According to ML-r2SCAN+rVV10, Tm4Se3S3 [I2_13] (remark: without LO-TO splitting) has a highest Γ-point phonon frequency of 308 cm-1. At the ML-r2SCAN+rVV10 level, K6Au2Se3S [Pnc2] (remark: without LO-TO splitting) shows a highest Γ-point phonon frequency of 280 cm-1.